Rough figures, taken from calculations and perturbed at random.

Question: For the chlorine-strontium pair (Cl_{O}–Sr_{Zr}) in baddeleyite (zirconium dioxide) (remark: Cl_O–Sr_Zr(+1) has rearranged away from the named sites; the host may rearrange around Cl_O–Sr_Zr(+1)), what is the metastable donor level (1+/0) below E_c in approximate HSE06? Answer: about 3.48 eV.
In approximate HSE06, the metastable double acceptor level (1-/2-) below E_c associated with the nitrogen-nitrogen pair (N_{O}–N_{O}) in bixbyite scandia is about 3.00 eV.
As for the bismuth-sulfur pair (Bi_{Ge}–S_{Ge}) in diamond-cubic germanium (#227) (remark: a level of Bi_Ge–S_Ge(0) may be missing), the metastable donor level (1+/0) below E_c with approximate HSE06 comes out at 0.23 eV.
For a system consisting of the carbon-nitrogen pair (C_{O}–N_{O}) in monoclinic hafnia (#14) (remark: a level of C_O–N_O may be missing), the approximate HSE06 metastable double acceptor level (1-/2-) below E_c is about 1.87 eV.
Property: metastable triple acceptor level (2-/3-) below E_c; system: the tantalum-vacancy pair (Ta_{Zr}–Va_{Zr}) in monoclinic zirconium dioxide; approximate HSE06 value: 4.13 eV.
Approximate HSE06 puts the metastable acceptor level (0/1-) below E_c for the gold-silicon pair (Au_{Si}–Si_{i}) in diamond cubic silicon (#227) (remark: Au_Si–Si_i(0) has rearranged away from the named sites) at 0.23 eV.
